Learned estimates of DFT results for possibly hypothetical materials (not simulated directly)

When Y2TiGa3Co2O11 (C2) is calculated with ML-HSE06, the predicted band gap is 3.09 eV. We ran ML-r2SCAN on Pd₁₄AlSi (P4/mmm) and found that its plasma frequency is 4.30 eV.